At the ML-r2SCAN level, K<sub>2</sub>Mo<sub>2</sub>O<sub>7</sub> (potassium dimolybdate) (#12) shows an ion-clamped dielectric constant of 2.77.
At the ML-r2SCAN+rVV10 with HSE06 band edges level, a Ba<sub>2</sub>ZnN<sub>2</sub>(101) (I4/mmm)/AgGaS<sub>2</sub>(101) (I-42d) heterostructure shows a valence band offset of the film with respect to the substrate of 1.23 eV.
According to ML-HSE06, GeMoZr2In4 (P2/m) has an estimated E<sub>g</sub> of 0.00 eV.
At the ML-r2SCAN level, a-Ti–Hf–O–N (28.4 at.% Ti, 5.8 at.% Hf, 60.5 at.% O and 5.3 at.% N) (remark: a learned potential made the glass) shows a dielectric constant κ (static) of 29.9.